Q: What does ML-r²SCAN+U give for a neutral O vacancy in Ag2FeSbO6 (P21/c) (O-rich)?
A: The defect formation energy is 1.46 eV.

Task: estimate the ML-r²SCAN+U result for the neutral point defect v(O) in orthorhombic AsPO4 (Pnma, No. 62) (under oxygen-rich conditions).
Answer: defect formation energy 3.54 eV

Q: What does ML-r2SCAN meta-GGA give for the neutral point defect v(C) in tetragonal Mn5B26P2C5 (P4/mmm, No. 123) (under carbon-rich conditions)?
A: The defect formation energy is 1.23 eV.

Task: estimate the ML-r2SCAN meta-GGA result for a neutral O vacancy in MgHfSi3O9 (P-6c2) (O-rich).
Answer: defect formation energy 5.99 eV